Values estimated by a neural network (not first-principles results).

With ML-r2SCAN, we obtain for amorphous Zr79Hf21 (remark: a learned potential made the glass) a mass density ρ_m of 7.95 g/cm^3.

Calculations on Co₅₆B₂₈Hf₉Ni₇ metallic glass with ML-r2SCAN (remark: a learned potential made the glass) yield a mass density ρ_m of 9.26 g/cm^3.

With ML-r²SCAN+rVV10, we obtain for a-Se₆₅Ge₂₀As₉Ti₆ (remark: a learned potential made the glass) a mass density ρ_m of 4.20 g/cm^3.

With ML-r²SCAN+rVV10, we obtain for amorphous Bi76Ba24 oxide (remark: a learned potential made the glass) a mass density ρ_m of 7.35 g/cm^3.

With ML-r2SCAN, we obtain for Fe₅₃Au₄₀Ni₇ metallic glass (remark: a learned potential made the glass) a mass density ρ_m of 12.10 g/cm^3.

Calculations on a-TeO₂-ZrO₂-La₂O₃ (molar ratio 63.8:28.1:8.1) with ML-r²SCAN+rVV10 (remark: a learned potential made the glass) yield a mass density ρ_m of 5.45 g/cm^3.

With ML-r²SCAN+rVV10, we obtain for a-Ta₂O₅-MgO (molar ratio 94.2:5.8) (remark: a learned potential made the glass) a mass density ρ_m of 7.45 g/cm^3.

With ML-r2SCAN, we obtain for a-Si₅₃W₂₉B₁₈ (remark: a learned potential made the glass) a mass density ρ_m of 8.67 g/cm^3.

With ML-r²SCAN+rVV10, we obtain for amorphous Sb52Ge15S33 (remark: a learned potential made the glass) a mass density ρ_m of 4.91 g/cm^3.

Calculations on a-Ga₂O₃-SnO₂-ZrO₂ (molar ratio 29.9:57.1:13) with ML-r²SCAN+rVV10 (remark: a learned potential made the glass) yield a mass density ρ_m of 5.97 g/cm^3.

Calculations on amorphous Si36Cu27S20Mo17 oxide with ML-r²SCAN+rVV10 (remark: a learned potential made the glass) yield a mass density ρ_m of 3.43 g/cm^3.

With ML-r²SCAN+rVV10, we obtain for a-TiO₂-Al₂O₃ (molar ratio 91.3:8.7) (remark: a learned potential made the glass) a mass density ρ_m of 3.83 g/cm^3.

With ML-r2SCAN, we obtain for amorphous Zr65As35 (remark: a learned potential made the glass) a mass density ρ_m of 6.50 g/cm^3.

With ML-r²SCAN+rVV10, we obtain for a-Hf₀.₆₁Si₀.₂₆Al₀.₁₃O₀.₇₇N₀.₇₇ (remark: a learned potential made the glass) a mass density ρ_m of 7.62 g/cm^3.

Calculations on amorphous As15In32Se43Te10 with ML-r²SCAN+rVV10 (remark: a learned potential made the glass) yield a mass density ρ_m of 5.45 g/cm^3.

Calculations on amorphous Sn57Se29In14 oxide with ML-r²SCAN+rVV10 (remark: a learned potential made the glass) yield a mass density ρ_m of 5.86 g/cm^3.

Calculations on a-HfO₂-SrO-ZrO₂ (molar ratio 73:14:13) with ML-r²SCAN+rVV10 (remark: a learned potential made the glass) yield a mass density ρ_m of 8.19 g/cm^3.

With ML-r²SCAN+rVV10, we obtain for a-ZrO₂-Nb₂O₅-CaO-P₂O₅ (molar ratio 58.7:14.4:21.6:5.4) (remark: a learned potential made the glass) a mass density ρ_m of 4.60 g/cm^3.

Calculations on amorphous Fe72Na19W9 with ML-r2SCAN (remark: a learned potential made the glass) yield a mass density ρ_m of 6.75 g/cm^3.

With ML-r²SCAN+rVV10, we obtain for amorphous Sb30Ag5S43Se22 (remark: a learned potential made the glass) a mass density ρ_m of 4.46 g/cm^3.

Calculations on a-Al₀.₅₉Hf₀.₄₁O₁.₅₈N₀.₀₈ with ML-r²SCAN+rVV10 (remark: a learned potential made the glass) yield a mass density ρ_m of 6.32 g/cm^3.

With ML-r²SCAN+rVV10, we obtain for amorphous GeO₂-doped TiO₂ (23 mol% GeO₂) (remark: a learned potential made the glass) a mass density ρ_m of 3.95 g/cm^3.

With ML-r²SCAN+rVV10, we obtain for a-WO₃-SiO₂ (molar ratio 84:16) (remark: a learned potential made the glass) a mass density ρ_m of 4.94 g/cm^3.

Calculations on a-SiO₂-MgO (molar ratio 87:13) with ML-r²SCAN+rVV10 (remark: a learned potential made the glass) yield a mass density ρ_m of 2.31 g/cm^3.

Calculations on amorphous Ca71B25Li4 oxide with ML-r²SCAN+rVV10 (remark: a learned potential made the glass) yield a mass density ρ_m of 2.84 g/cm^3.

Calculations on amorphous Ti46Si37B17 oxide with ML-r²SCAN+rVV10 (remark: a learned potential made the glass) yield a mass density ρ_m of 2.81 g/cm^3.

With ML-r²SCAN+rVV10, we obtain for amorphous H59Li23B18 oxide (remark: a learned potential made the glass) a mass density ρ_m of 2.58 g/cm^3.

With ML-r²SCAN+rVV10, we obtain for a-ZrO₂-La₂O₃-HfO₂ (molar ratio 63.3:13:23.7) (remark: a learned potential made the glass) a mass density ρ_m of 6.48 g/cm^3.

Calculations on a-In₂O₃-SiO₂-MgO (molar ratio 78.6:19.6:1.8) with ML-r²SCAN+rVV10 (remark: a learned potential made the glass) yield a mass density ρ_m of 6.41 g/cm^3.

With ML-r²SCAN+rVV10, we obtain for amorphous As69Sn31 oxide (remark: a learned potential made the glass) a mass density ρ_m of 4.72 g/cm^3.

Calculations on a-Ta₀.₇₂Y₀.₂₈O₀.₉₇N₀.₈₃ with ML-r²SCAN+rVV10 (remark: a learned potential made the glass) yield a mass density ρ_m of 8.04 g/cm^3.

With ML-r²SCAN+rVV10, we obtain for amorphous Zr75Y15Ta10 oxide (remark: a learned potential made the glass) a mass density ρ_m of 5.81 g/cm^3.